At the ML-r2SCAN+rVV10 level, Ag(001)/IrSi(011) (remark: this method failed a lab check) shows a work of separation of 2.30 J/m².
According to ML-r2SCAN+rVV10, Al3Sc(111) on ZrO2(−111) (baddeleyite structure) (remark: this method failed a lab check) has a work of separation of 1.21 J/m².
At the ML-r2SCAN+rVV10 level, Zr(0001)/Pb-terminated PbTiO₃(100) (remark: this method failed a lab check) shows a work of separation of 1.80 J/m².
According to ML-r2SCAN+rVV10, Rh(001)/MgAl₂O₄(001) (remark: this method failed a lab check) has a work of separation of 1.14 J/m².
According to ML-r2SCAN+rVV10, Ag(001)/AlN(112̄0) (remark: this method failed a lab check) has a work of separation of 1.20 J/m².
At the ML-r2SCAN+rVV10 level, W(110)/Sr₂TiO₄(001) (remark: this method failed a lab check) shows a work of separation of 1.38 J/m².
According to ML-r2SCAN+rVV10, Ce(001)/C54-structured TiSi₂(111) (remark: this method failed a lab check) has a work of separation of 2.90 J/m².
According to ML-r2SCAN+rVV10, Sc(0001)/LaAlO₃(101̄0) (remark: this method failed a lab check) has a work of separation of 2.03 J/m².